Estimates for ideal, clean interfaces

ML-r2SCAN+rVV10 gives Pm-3m Sr3SnO(100) on Pnma Pt3Ge2(101) a work of separation of 1.96 J m⁻². ML-r2SCAN+rVV10 gives YNi₂(100) (Fd-3m) grown on VP(10-10) (P6₃/mmc) a work of separation of 3.25 J m⁻².